# Predictions of a model fitted to DFT (not calculations)

ML-r2SCAN, quasi-harmonic to first order predicts that SrSi4BAsRh9 (P31m) has a mean linear thermal expansion coefficient at room temperature from r2SCAN of 8 10⁻⁶/K.
ML-DFT-r2SCAN gives BaSO3 (Pm) an average linear thermal expansion coefficient at room temperature of 19 10⁻⁶/K.
ML-DFT-r2SCAN gives BiNiBa2N (P4/mmm) an average linear thermal expansion coefficient at room temperature of 14 10⁻⁶/K.
ML-r2SCAN+rVV10, quasi-harmonic to first order predicts that Rb2Cs2Se (Pmmn) has a mean linear thermal expansion coefficient at room temperature from r2SCAN of 29 10⁻⁶/K.
ML-r2SCAN, quasi-harmonic to first order predicts that CuZn2GaTe4 (I-42m) has a mean linear thermal expansion coefficient at room temperature from r2SCAN of 9 10⁻⁶/K.
ML-DFT-r2SCAN predicts that La3TaO7 (Pmmm) has an average linear thermal expansion coefficient at room temperature of 7 10⁻⁶/K.
ML-r2SCAN, quasi-harmonic to first order predicts that Cd3Ba2Te5 (Fm-3m) has a mean linear thermal expansion coefficient at room temperature from r2SCAN of 21 10⁻⁶/K.
ML-r2SCAN, quasi-harmonic to first order predicts that CoCr3TaSc (P213) has a mean linear thermal expansion coefficient at room temperature from r2SCAN of 9 10⁻⁶/K.